Machine-learning estimates for known or invented materials (not simulated directly).

Within ML-r2SCAN+U, the V₂MgK₂O₇(101) surface in P-42₁m, no. 113 is found to have an ionization energy of 5.88 eV.

The (112) surface of Rh2HfSn in I4/mmm was studied in ML-RPBE, where its DFT (RPBE) adsorption energy for N* equals 0.09 eV.